Estimated by a model fitted to DFT

ML-r2SCAN+rVV10 run on P-6m2 WC(11-20) on P63/mcm Nb5N6(10-12) finished: work of separation = 3.31 J/m²
ML-r2SCAN+rVV10 run on strontium(001)/tantalum nitride (10−10) (tungsten carbide type) interface (remark: this method has passed no lab check, and failed one on pairs that react) finished: work of separation = 1.89 J/m²
ML-r2SCAN+rVV10 run on cubic TmTl(111)/tantalum nitride (11-20) (P-6m2) interface finished: work of separation = 3 J/m²
ML-r2SCAN+rVV10 run on hexagonal NdGa2(10-12)/orthorhombic copper germanium telluride (010) interface finished: work of separation = 1.69 J/m²
ML-r2SCAN+rVV10 run on hexagonal scandium diboride (0001)/tetragonal silver aluminum telluride (103) interface (remark: this method failed a lab check: work of separation) finished: work of separation = 2.21 J/m²
ML-r2SCAN+rVV10 run on tungsten(110) (Im-3m)/hexagonal ThIr5(10-10) interface finished: work of separation = 5.2 J/m²
ML-r2SCAN+rVV10 run on cubic aluminum(111)/monoclinic Ga4GeO8(001) interface (remark: this method failed a lab check: work of separation) finished: work of separation = 1.9 J/m²
ML-r2SCAN+rVV10 run on hexagonal niobium diselenide (0001)/cubic erbium arsenide (100) interface finished: work of separation = 0.81 J/m²
ML-r2SCAN+rVV10 run on Fm-3m LaMg3(111) on R-3m RbLuO2(0001) (remark: this method failed a lab check: work of separation) finished: work of separation = 0.24 J/m²
ML-r2SCAN+rVV10 run on orthorhombic copper monotelluride (001)/orthorhombic RbO(011) interface (remark: this method failed a lab check: work of separation) finished: work of separation = 0.3 J/m²
ML-r2SCAN+rVV10 run on trigonal CuScS2(11-20)/trigonal praseodymium(III) oxide (0001) interface finished: work of separation = 1.15 J/m²
ML-r2SCAN+rVV10 run on cubic cesium chloride (110)/orthorhombic CsCuO(110) interface finished: work of separation = 0.33 J/m²
ML-r2SCAN+rVV10 run on cubic protactinium nitride (111)/cubic copper(110) interface finished: work of separation = 3.25 J/m²
ML-r2SCAN+rVV10 run on hexagonal NbAu2(10-11)/orthorhombic ScAlN2(110) [wurtzite (10-10)] interface (remark: this method failed a lab check: work of separation) finished: work of separation = 2.66 J/m²
ML-r2SCAN+rVV10 run on orthorhombic copper germanium telluride (101)/hexagonal copper(II) sulfide (0001) interface finished: work of separation = 0.91 J/m²
ML-r2SCAN+rVV10 run on Fm-3m Ni(100) on Pnma NiSi(001) finished: work of separation = 4.31 J/m²